Machine-learning estimates, not calculations

When a niobium diboride (11-20)/Nb3B4 (001) junction is calculated with ML-estimated r²SCAN+rVV10, the work of separation is 4.7 J/m².
We ran ML-estimated r²SCAN+rVV10 on P21/m PbTi3O7(001) on P63mc ZnS(0001)B and found that its work of separation is 0.7 J/m².
We ran ML-estimated r²SCAN+rVV10 on a chromium (110)/scandium arsenide (100) junction and found that its work of separation is 2.5 J/m².
When Fm-3m ThN(100) on Fd-3m NdMg2(110) is calculated with ML-estimated r²SCAN+rVV10, the work of separation is 1.7 J/m².
When an indium antimonide (110)/Ca3PN (110) junction is calculated with ML-estimated r²SCAN+rVV10, the work of separation is 1.1 J/m².
When a hexagonal molybdenum disulfide (0001)/barium carbonate (001) junction is calculated with ML-estimated r²SCAN+rVV10, the work of separation is 0.3 J/m².
We ran ML-estimated r²SCAN+rVV10 on a cesium (100)/LaZn (100) junction and found that its work of separation is 0.6 J/m².
We ran ML-estimated r²SCAN+rVV10 on P63/mmc Zr(10-11) on Immm LiC(101) (remark: this method failed a lab check: work of separation) and found that its work of separation is 2.2 J/m².